According to ML-r2SCAN, Bi3C6Ir4La3N6 [P3, trigonal] has a maximum spin moment within an atomic sphere of 0.21 μB.

At the ML-r2SCAN level, Cu4Na2Pt2SiZn [Cmcm, orthorhombic] shows a mean sound speed of 2.21 km/s.

At the ML-HSE06 with spin–orbit coupling level, MgSe/In0.375Al0.3125Ga0.3125As0.875Sb0.125 on Al0.5625Ga0.4375Sb(001) shows a predicted band gap Eg of the first layer of 3.04 eV.

At the ML-r2SCAN level, AuP2 [P21/c, monoclinic] shows an energy offset between the first and second valence bands of 0.400 eV.

According to ML-r2SCAN, C20Nb26Rb [P-3, trigonal] has a cohesive energy of 7.31 eV per atom.

According to ML-r2SCAN shifted to the HSE06 gap, Mg56N48Si7Sn [F222, orthorhombic] has an Abbe number of 19.1.

At the ML-r2SCAN+rVV10 level, C12H10ClNO2Ru [P-1] shows a cohesive energy of 5.18 eV per atom.

According to ML-r2SCAN, CoTe2V [P-3m1, trigonal] has an absolute value of the spin polarization at EF of 71.5 %.

According to ML-r2SCAN, half-Heusler NiSbTm (T = 300 K) has a frequency below which phonons contribute 90% of κL of 138 cm⁻¹.

At the ML-HSE06 with spin–orbit coupling level, InAs/GaAs0.25Sb0.75, strained to InP (001) shows a predicted band gap Eg of the first layer of 0.325 eV.

At the ML-r2SCAN level, Al3BiLa2 [Pmm2, orthorhombic] shows an imaginary part of the dielectric constant due to interband transitions at 5 eV of 8.6.

According to ML-HSE06, HoS3Tm [Pnma, orthorhombic] has a normal-incidence reflectivity from ε∞ of 0.188.

According to ML-r2SCAN+rVV10, As4BaCo2 [I4/mmm, tetragonal] has a net spin moment of 0.001 μB/atom.

At the ML-r2SCAN level, Ta2Hf4W [P-1] shows a transverse contraction ratio of 0.333.

According to ML-r2SCAN, AuNi7Pd15Zr16 [P-3m1, trigonal] has a minimum unscreened plasma frequency of 1.99 eV.

At the ML-r2SCAN level, Co2Mn8Pd [P4mm, tetragonal] shows a reflectance (λ = 550 nm) of 52.6 %.